Estimated by a model fitted to DFT

Compound  Symmetry  Case  Functional  Remark  Result
HfO2  Pca21  La on Hf's site next to Lu on Hf's site  surrogate HSE06 hybrid DFT  shallow levels aren't counted  transition level ε(0/−2) measured from the VBM 1.09 eV
4H-silicon carbide  -  Mn_Si-C_i associate  ML-HSE06 hybrid DFT  -  association energy for EF = Ev + Eg/2 (> 0 is attractive) 2.19 eV
baddeleyite (zirconia)  -  F_O-S_O associate  ML-estimated HSE06 hybrid DFT  shallow levels aren't counted  transition level ε(+5/+3) measured from the VBM 1.25 eV